At the ML-r2SCAN with HSE06 band edges level, Ir on Ta's site in La2IrTa3O12 [P-31m] (in the growth that favours it most) (remark: further charges may be stable) shows a formation energy (EF = Eg/2) of -0.45 eV.

At the ML-r2SCAN+rVV10, averaged at 300 K level, F12Ge5 [P21/c] shows a mean hole effective mass mh* of 4.8 m₀.

According to ML-DFT (r2SCAN), a-SiO2/a-HfO2 (oxide layer: 50% Lu + 50% Mg) (remark: a learned potential made the glass; this method failed a lab check; the HfO2 is largely crystalline) has a Vt shift of -0.292 V.

At the ML-HSE06 + spin-orbit coupling level, the AlAsSb (Sb fraction 0.125)/GaAs interface (substrate: InP(001)) (remark: this method failed a lab check) shows a valence band lineup (AlAs0.875Sb0.125 measured from GaAs) of -0.44 eV.

According to ML-DFT (r2SCAN), the I impurity in Pt at T = 550 K has an intergranular segregation free energy of -1.04 eV.

According to ML-DFT (r2SCAN), the (0001) surface of AlLu5N4Pt [R3] has an electron work function of 4.07 eV.

According to ML-DFT (r2SCAN), wurtzstannite silver zinc tin sulfide has a static k value of 9.5.

According to ML-r2SCAN+rVV10 with HSE06 band edges, an Im-3m Nb(110)/I-42d AgInSe2(101) stack (remark: this method failed a lab check) has a Schottky barrier Φn of -0.10 eV.

According to ML-r2SCAN+rVV10 with HSE06 band edges, an I-42d CdSnAs2(110)/R-3c LaAlO3(0001) stack has a valence band lineup (CdSnAs2 measured from LaAlO3) of 3.39 eV.

According to ML-DFT (r2SCAN), AgBr3Cs2ErI3 [Fm-3m] (remark: without LO-TO splitting) has a highest phonon wavenumber at q = 0 (without LO–TO splitting) of 174 cm-1.

At the ML-DFT (r2SCAN) level, Ca3InRh [C2/m] shows a rigidity modulus of 14.7 GPa.

According to ML-hybrid DFT (HSE06), Mn2O5SnY [P4/nmm] has an effective mass of holes of 1.82 m₀.

At the ML-r2SCAN with HSE06 band edges level, VSn2 on AlGaN2(10-10) (remark: this method failed a lab check) shows a Schottky barrier Φn of 1.68 eV.

At the ML-HSE06 + spin-orbit coupling level, the GaAsSb (Sb fraction 0.5625)/In0.625Al0.375P0.5Sb0.5 interface (substrate: AlAs0.375Sb0.625(001)) (remark: this method failed a lab check) shows a valence band lineup (GaAs0.4375Sb0.5625 measured from In0.625Al0.375P0.5Sb0.5) of 0.30 eV.

According to ML-r2SCAN+U, Cr2LiNaO12S2Se2 [P1] has a heat of formation of -1.75 eV atom⁻¹.

At the ML-r2SCAN+U level, the (011) surface of Ba2O11P3Sn [P21/c] (from the bulk band edges) shows an ionisation energy of 5.43 eV.